Machine-learning estimates (not first-principles results):

crystal; symmetry; functional; ΔE_f [eV/atom]
K3LaAl2As2N; P-1; ML-r²SCAN; -0.78